Within ML-DFT-r2SCAN, NbNi4Si2 (space group P42/mnm) is found to have a Fermi-level spin polarization of -2 %.
Within ML-DFT-r2SCAN, Hf5AlCu3B3Ir3 (space group Fdd2) is found to have a Fermi-level spin polarization of 2 %.